Estimates, from a fitted model

For each compound: ML-estimated volume per atom [Å³ per atom]; ML-estimated formation enthalpy [eV/atom]; ML-estimated Debye temperature [K]
CdAs2F12 13.96 -2.3 215
ZrCuH₈C₂OCl₆ (P2₁/c, monoclinic) 15.35 -0.9 219
BBrO 21.0 -1.7 199
Ta₂ErTeS₅ 22.4 -1.4 206
Cu3LiGe2As6 19.72 -0.15 265
EuLi₂Cs₅F₁₀ 20.2 -3.2 202
AlN₃As₃Br₃Cl₆ (P2₁/m, monoclinic) 26.8 -0.56 154
double perovskite SmSr₂SbO₆ 14.44 -3.0 447
Ir₂In₉Cs 25.1 -0.26 184
CuVKF₆ 14.07 -2.7 283
SnCa₂CsS₄Cl 28.0 -1.7 230
AgIrO2 13.03 -0.55 259
PH₅V₂NSe₇ 18.43 -0.41 204
Co6SnP4Cl6 17.16 -0.77 340
KCsNbOF5 18.06 -3.2 212
CoCs₂I₄ 46.6 -1.2 98.7
Ga₁₀GeCo₃S₂₀ (C2/m, monoclinic) 20.7 -0.8 311
Ga₆Ca₅SiS₁₆ 22.3 -1.5 305
AgAlGeSe₄ 24.6 -0.57 215
WHoCe₃O₆Se₃ 17.57 -3.0 285
BC12O5 13.25 -0.30 332
AlBi2ILa6O13 17.32 -3.1 306
RuCoDyCaO₆ 11.52 -2.4 429
MnH₈C₄NCl₂.₈₅Br₀.₁₅ 12.51 -0.42 256
AuCeSi 22.2 -0.8 250
Au₄CaAs₂ 19.67 -0.33 148
Ce₀.₄₃Nd₀.₅₇B₆ (Pm3̄m, cubic) 10.00 -0.53 693
Y₅RbSe₈ 28.7 -2.1 222
Cd₃PtCs₂ 34.2 -0.22 114
NaK₂BH₆ 13.50 -0.35 374
Ga₂PdCuO₄ 11.18 -1.5 458
La₄P₅Ti₄O₂₂ 12.86 -3.2 450